SrAg8Pd5Pt in Imm2, orthorhombic by ML-r2SCAN → energy of the lowest-lying plasmon 8.0 eV
Ag3S in Cmcm, orthorhombic by ML-r2SCAN → energy of the lowest-lying plasmon 10.1 eV
ReRu3Si4 in R3, rhombohedral by ML-r2SCAN → energy of the lowest-lying plasmon 23.4 eV
Ba2Y5Zn4Bi4Sb2 in Cm, monoclinic by ML-r²SCAN+rVV10 → energy of the lowest-lying plasmon 12.6 eV
Tb2AuGa6Si4 in R-3m, rhombohedral by ML-r2SCAN → energy of the lowest-lying plasmon 15.1 eV
La3Zr14Zn25Sn7 in P-1, triclinic by ML-r2SCAN → energy of the lowest-lying plasmon 14.3 eV
La3MgCu3 in Cmcm, orthorhombic by ML-r2SCAN → energy of the lowest-lying plasmon 11.3 eV
Hf3Zr2Al4Ni2 in I-42m, tetragonal by ML-r2SCAN → energy of the lowest-lying plasmon 16.5 eV